- cubic GaCo4CsS8 in F-43m, (110) surface, from the bulk band edges: ML-r2SCAN electron affinity 4.39 eV
- monoclinic Mg2KPTe in C2/m, at 300 K: ML-r2SCAN+rVV10 median free path (heat carriers) 16.3 nm
- Ba2MgO3 in C2/c: ML-GW (G₀W₀@r2SCAN) predicted least direct gap 5.85 eV
- tetragonal MgY4S5 in I4/m: ML-r2SCAN+rVV10 states at the Fermi level 0.346 per eV per atom
- hexagonal Th4Sm2LaN7 in P6_3/mmc: ML-r2SCAN absorption of a small sphere in water (700 to 1350 nm) 16.0 μm²/μm³
- Na3SeO4F in Pnma: ML-r2SCAN shifted to the HSE06 gap efficiency of an ideal solar cell 0.5 μm thick by direct absorption 0.0 %
- monoclinic Ag4As2S7 in C2/c: ML-r2SCAN highest phonon frequency 429 cm-1
- Ba12Ni5In in Immm: ML-r2SCAN reflectance (550 nm) 49.3 %
- triclinic BaMgCoSi6Ni in P1: ML-r2SCAN vibrational free energy (1000 K) -302 meV/atom
- Ba3SrFe2O9 in C2/c: ML-r2SCAN vibrational free energy (50 K) 54.7 meV/atom
- trigonal Rb2TeO3 in P-3: ML-r2SCAN shifted to the HSE06 gap birefringence at 589 nm 0.080
- orthorhombic CdRbI3 in Cmc2_1: ML-r2SCAN+SOC valence spin splitting 0.27 meV